# Machine-learning estimates for real and hypothetical materials

crystal, method, remark, barrier height Φ_Bn [eV]
VAu2–N-terminated diamond (110) interface, ML-r2SCAN with HSE06 band edges, this method failed a lab check, 2.38
TaNi2Ga–Si (110) interface, ML-r2SCAN with HSE06 band edges, this method failed a lab check, 0.46
YSn3–4H-SiC (0001) interface, ML-r2SCAN with HSE06 band edges, this method failed a lab check, 1.36
Nb3Sb–diamond (001) interface, ML-r2SCAN with HSE06 band edges, this method failed a lab check, 3.88
"Hf5Si3–Si (111) interface, with interfacial Mg", ML-r2SCAN with HSE06 band edges, this method failed a lab check, 0.41
MgB2 on ZnO(0001), ML-r2SCAN with HSE06 band edges, this method failed a lab check, -0.55
ErBi–AlGaN2 (0001) interface, ML-r2SCAN with HSE06 band edges, this method failed a lab check; 4f levels left out, 1.36
AuIn2 on Ge(111), ML-r2SCAN with HSE06 band edges, this method failed a lab check, 0.70
V3Ir–ZnS (001) interface, ML-r2SCAN with HSE06 band edges, this method failed a lab check, 1.20
YSe–α-Ga2O3 (0001) interface, ML-r2SCAN with HSE06 band edges, this method failed a lab check, 0.27
Ti3Cu4–6H-SiC (0001) interface, ML-r2SCAN with HSE06 band edges, this method failed a lab check, 0.94
"Pt5Ga3–Si (001) interface, with interfacial Pd", ML-r2SCAN with HSE06 band edges, this method failed a lab check, 0.69
PtBi2–AlGaN2 (10-10) interface, ML-r2SCAN with HSE06 band edges, this method failed a lab check, 2.13
VNi3–ZnO (10-10) interface, ML-r2SCAN with HSE06 band edges, this method failed a lab check, -0.17
IrO2 on α-Ga2O3(0001), ML-r2SCAN with HSE06 band edges, this method failed a lab check, 2.51
ScCu2Ga–InGaP2 (001) interface, ML-r2SCAN with HSE06 band edges, this method failed a lab check, 0.54